Estimates from a network trained on simulations for known or invented materials (not simulated directly):

[ML-r²SCAN] HfZr₂Ni₄Bi₄ [I4̄2m, tetragonal]: r2SCAN-BTE orientationally averaged lattice thermal conductivity at 300 K in the isotopically pure limit = 6.6 W/m-K
[ML-r²SCAN] Li₂Pd(SO₄)₂ [P1̄, triclinic], calculated at 300 K: lattice thermal conductivity κ_pure of isotopically pure material = 4.0 W/m-K
[ML-r²SCAN+rVV10] Cd₂In₄Sn₂AsP₇ [Cm, monoclinic], temperature: 300: r2SCAN-BTE orientationally averaged lattice thermal conductivity at 300 K in the isotopically pure limit = 22.0 W/m-K
[ML-r²SCAN] InGeSiP [Pc, monoclinic]: r2SCAN-BTE orientationally averaged lattice thermal conductivity at 300 K in the isotopically pure limit = 26.7 W/m-K
[ML-r²SCAN+rVV10] Sr₃BeZn₂Te₃O₃ [P6₃mc, hexagonal], calculated at 300 K: lattice thermal conductivity κ_pure of isotopically pure material = 3.23 W/m-K
[ML-r²SCAN+rVV10] ordered Hg₀.₅Zn₀.₅Te [Ibam, orthorhombic], temperature: 300: r2SCAN-BTE orientationally averaged lattice thermal conductivity at 300 K in the isotopically pure limit = 0.85 W/m-K
[ML-r²SCAN] SrIn₁₀O₁₆ [R3m, rhombohedral]: r2SCAN-BTE orientationally averaged lattice thermal conductivity at 300 K in the isotopically pure limit = 3.3 W/m-K
[ML-r²SCAN] MgBeS₂ [P1̄, triclinic], calculated at 300 K: lattice thermal conductivity κ_pure of isotopically pure material = 9.1 W/m-K
[ML-r²SCAN] MgTaGa₂SbO₉ [Cc, monoclinic]: r2SCAN-BTE orientationally averaged lattice thermal conductivity at 300 K in the isotopically pure limit = 8.2 W/m-K
[ML-r²SCAN] KYMg4Te4O2 [P-3m1], temperature: 300: r2SCAN-BTE orientationally averaged lattice thermal conductivity at 300 K in the isotopically pure limit = 3.8 W/m-K
[ML-r²SCAN+rVV10] Bi₄CuMnIr₇Se₁₁ [R3, rhombohedral], temperature: 300: r2SCAN-BTE orientationally averaged lattice thermal conductivity at 300 K in the isotopically pure limit = 1.59 W/m-K
[ML-r²SCAN] ordered Mg₀.₅Cd₀.₅O [P31m, trigonal], calculated at 300 K: lattice thermal conductivity κ_pure of isotopically pure material = 19.7 W/m-K